Surrogate-model predictions

Cd(10-10) (P6$_3$/mmc) on a Sr$_3$Sn$_2$O$_7$(100) (Cmcm) substrate was studied in ML-predicted r2SCAN+rVV10 (remark: this method failed a lab check: work of separation), where its work of separation (WoS) equals 0.8 J m⁻².